Approximate values: calculated results with some random noise added.

System: In on Sn's site next to In on Sn's site in rutile SnO2 (P42/mnm); functional: approximate DFT-HSE06; trap level Et − Ev (+1/0): about 0.21 eV.
The approximate DFT-HSE06 number for the trap level Et − Ev (0/−1) of C on Si's site next to P on Ge's site in zinc-blende SiGe (F-43m, an ordered alloy) (remark: C_Si–P_Ge(0) can rearrange into a lower defect; C_Si–P_Ge(-1) can rearrange into a lower defect) is about 0.5 eV.
When the Ta–H complex (Ta_Hf–H_i) in ferroelectric orthorhombic hafnium(IV) oxide (remark: some electrons of Ta_Hf–H_i(-5) may be the host's own; some electrons of Ta_Hf–H_i(-6) may be the host's own; Ta_Hf–H_i(-6) may not be converged) is treated with approximate PBE0, the trap level Et − Ev (−5/−6) is about 5.76 eV.
In approximate DFT-r2SCAN, the trap level Et − Ev (+5/+3) associated with the C–In complex (C_O–In_Hf) in monoclinic hafnium(IV) oxide (#14) (remark: the host may rearrange around C_O–In_Hf(+5)) is 1.8 eV.
Density functional theory with approximate DFT-HSE06 puts the trap level Et − Ev (−1/−2) for the F–vacancy complex (F_O–V_O) in monoclinic hafnium(IV) oxide (#14) at about 5.31 eV.
The approximate DFT-r2SCAN trap level Et − Ev (+1/0) for the vacancy–H complex (V_Si–H_i) in α-quartz silicon(IV) oxide is about 1.4 eV.
In approximate PBE0, the trap level Et − Ev (+1/0) associated with the Y–vacancy complex (Y_Zr–V_O) in hafnium zirconate (HfZrO4) (#7, an ordered alloy) is about 3.8 eV.
Modelling the N–P complex (N_O–P_Si) in quartz (silicon(IV) oxide) (#154) with approximate PBE0, one finds that the trap level Et − Ev (+1/0) is 1.71 eV.
Property: trap level Et − Ev (+1/0); system: the N–Si complex (N_O–Si_Y) in bixbyite yttrium sesquioxide; approximate DFT-HSE06 value: 2.64 eV.
Approximate DFT-r2SCAN | the C–Sn complex (C_O–Sn_Si) in α-quartz silicon(IV) oxide (#154) | trap level Et − Ev (0/−1) | about 3.4 eV
Estimated trap level Et − Ev (+1/0) for the Ga–Li complex (Ga_As–Li_i) in gallium monoarsenide (GaAs) (approximate DFT-r2SCAN): 0.31 eV.
This section concerns the Mg–vacancy complex (Mg_In–V_In) in indium monophosphide (InP) (remark: Mg_In–v_In(0) can rearrange into a lower defect; the host may rearrange around Mg_In–v_In(0); Mg_In–v_In can rearrange into a lower defect), whose trap level Et − Ev (0/−3) in approximate DFT-r2SCAN is about 0.98 eV.
